Learned estimates of DFT results for materials that may not exist (not first-principles results):

| Compound | Symmetry | Method | Remark | Result |
|---|---|---|---|---|
| AuPt<sub>2</sub>SrB | P4mm | ML-DFT-r2SCAN | - | room-temperature resistivity 9 μΩ cm |
| crystalline Sc<sub>3</sub>Hf deposited on a-ZrO<sub>2</sub>, with 2 O/nm² at the interface | - | ML-DFT-r2SCAN | a learned potential made the glass; this method failed a lab check | gate electrode EWF 3.4 eV |